Estimated by a model fitted to DFT

Within surrogate HSE06, an extra, interstitial H atom beside Al in place of one Ga atom in zinc-blende GaAs in F-43m is found to have a binding energy (positive if they attract) (Fermi level at the valence band's top) of 0.08 eV.
The first-neighbour pair formed by the C_O substitutional defect and H at an interstitial site in cassiterite (SnO2) was studied in ML-HSE06 (remark: shallow levels aren't counted), where its CBM-referenced depth of ε(+7/+5) equals 1.97 eV.
Within estimated HSE06, a complex of a Mo atom occupying an Al site and a N interstitial in wurtzite AlN in P63mc is found to have a binding energy (positive if they attract) (Mo_Al(+1) + N_i(-1) → Mo_Al–N_i(0)) of 2.3 eV.
Within ML-HSE06, a Bi_Ge substitution next to Ga replacing a Si atom in zinc-blende SiGe in F-43m (an ordered alloy) is found to have a fixed-charge binding energy (q = 0) of 0.47 eV.
Na at a site normally held by Ga next to one P atom in place of a host N atom in wurtzite GaN was studied in estimated HSE06, where its energy released by the reaction Na_Ga(+1) + P_N(+1) + 2 h⁺ → Na_Ga–P_N(+4) equals 3.53 eV.
Within ML-estimated HSE06, an interstitial Na atom adjacent to the Si_i defect in silicon is found to have a binding energy with the Fermi level at mid-gap of 0.38 eV.
The Zr_In-V_Ga pair in In0.5Ga0.5As, with In and Ga in alternate (001) planes (the real alloy is mostly random) was studied in ML-predicted HSE06 (remark: shallow levels aren't counted), where its transition level above valence band (0/-1) equals 0.07 eV.
The N_O-K_i pair in alpha-Al2O3 was studied in estimated HSE06, where its charge-conserving binding energy for N_O(0) + K_i(+1) → N_O–K_i(+1) equals 0.2 eV.
Within ML-predicted r2SCAN, vacancy-mediated Se diffusion in La2O3 in P-3m1 (hexagonal, on O's site, paired with a vacancy of O, charge 0) is found to have an energy barrier for diffusion (excluding formation) of 2.73 eV.
The P_Ge-Ni_i complex in α-Ge was studied in ML-predicted HSE06, where its fixed-charge binding energy for P_Ge(+1) + Ni_i(0) → P_Ge–Ni_i(+1) equals 0.02 eV.
Within ML-predicted r2SCAN, B migration by the interstitial mechanism in GaSb in F-43m (zinc-blende, charge -1) is found to have an activation energy for migration of 0.64 eV.
The 1NN complex of the Sn-on-Ca substitution with one C atom in place of a host F atom in fluorite CaF2 was studied in ML-estimated HSE06 (remark: shallow levels aren't counted), where its -2/-3 level, VBM-referenced equals 9.19 eV.